- Os8Ir (I4/mmm): ML-r²SCAN (remark: without LO-TO splitting) highest phonon wavenumber at q = 0 (without LO–TO splitting) 212 1/cm
- Ga0.125Al0.875Sb/MgTe0.5625Se0.4375 heterojunction, coherently strained to (001)-oriented ZnTe: ML-HSE06 with spin–orbit coupling (remark: this method failed a lab check) barrier height for electrons going from the first layer to the second layer -0.06 eV
- CaAl2/SiGe(110) Schottky junction: ML-r²SCAN specific interfacial energy 0.43 J/m^2
- RhNi4Fe10V2 (I4/mmm): ML-PBEsol electrical resistivity at 300 K 21.6 micro-ohm cm
- TaIr3/BeTe(001) Schottky junction: ML-r²SCAN specific interfacial energy 1.63 J/m^2
- VTa2Si6 (0 0 1) surface (C222): ML-r²SCAN workfunction 4.02 eV
- Co3P (I-4): ML-r²SCAN enthalpy of formation -0.25 eV/atom
- IrBiSe (P2_13), bromine substituting for selenium: ML-r2SCAN with HSE06 band edges (remark: further charges may be stable) transition level ε(+/0) measured from the VBM 1.16 eV
- interface between a-Ti0.6Sc0.4O1.8 and 4H-SiC: ML-r2SCAN with hybrid band edges (remark: a learned potential made the glass; this method failed a lab check) CBO (barrier for electrons) -0.27 eV
- CaSnSe2 (P4/nmm), (104) surface, from the bulk band edges: ML-HSE06 ionization potential 3.93 eV
- Ta3BC (1 5 0) surface (Cmcm): ML-r²SCAN workfunction 4.27 eV
- amorphous lutetium titanium zirconium oxide (Ti/(Lu+Ti+Zr) = 0.4, Zr/(Lu+Ti+Zr) = 0.17): ML-r2SCAN+rVV10 (remark: a learned potential made the glass) Young modulus 123 GPa
- BeS (F-43m): ML-r²SCAN predicted VBM–CBM gap 3.58 eV
- P6_3/mmc La(0001)/Ibam SiSe2(010) interface: ML-r2SCAN+rVV10 (remark: this method failed a lab check) interfacial work of separation 2.08 J/m^2
- Ru3NbPSb3 (R3): ML-r2SCAN+rVV10 predicted VBM–CBM gap 0.00 eV
- P63/mmc Ho(0001) on P63/mmc Hf2S(0001): ML-r2SCAN+rVV10 (remark: this method failed a lab check) interfacial work of separation 3.34 J/m^2
- Rh2GaTl2RbI6 (R-3m): ML-HSE06 predicted VBM–CBM gap 1.32 eV
- PdYSb2 (1 0 1) surface (P4/nmm): ML-r2SCAN+rVV10 workfunction 4.65 eV
- SnC6P2H18Cl4 (P21/c), (11-1) surface: ML-r2SCAN+rVV10 surface energy γ 0.14 J/m^2
- Fe2N3 (0 0 1) surface (P-42_1c): ML-r2SCAN+rVV10 surface energy γ 1.00 J/m^2
- Ru(Mo) alloy at 450 K: ML-r²SCAN grain boundary segregation free energy -0.16 eV
- Cu2In4Li2SeS7 (I-42m), copper on the indium site: ML-r2SCAN with HSE06 band edges (remark: further charges may be stable) acceptor ionization energy (0/-) 0.69 eV
- Al4GaN5 (P21): ML-HSE06 with spin-orbit coupling where it matters, over all directions me* 0.31 m₀
- Ga2As2Se3S3 (I-4): ML-r2SCAN+rVV10 mh* 1.32 m₀
- amorphous Si-Te-Ga (7 at.% Te and 6 at.% Ga, balance Si): ML-r2SCAN+rVV10 (remark: a learned potential made the glass) Young modulus 90 GPa
- NiMgO2 (P-62c): ML-r²SCAN me* 3.1 m₀
- NdAgCl4 (P-1): ML-r2SCAN+rVV10 (remark: 4f levels left out) predicted VBM–CBM gap 3.47 eV
- interface between a-Tm0.9Mg0.1O1.45 and InGaAs2: ML-r2SCAN with hybrid band edges, after melting in r2SCAN (remark: this method failed a lab check; 4f levels left out) CBO (barrier for electrons) 2.62 eV
- Hf5Si3/AlGaN2(10-10) Schottky junction: ML-r2SCAN with HSE06 band edges (remark: this method failed a lab check) electron barrier height 1.45 eV
- Zn2MgS3 (Cc), aluminum substituting for zinc: ML-r2SCAN with HSE06 band edges (remark: further charges may be stable) transition level ε(+/0) measured from the VBM 3.65 eV
- ordered NiGe0.75Sn0.25 (0 1 2) surface (P2_1/m): ML-RPBE RPBE adsorption energy of H -0.19 eV
- In2CaSb2 (R-3m), neutral antimony vacancy, Sb-rich: ML-r²SCAN formation energy E_f 2.39 eV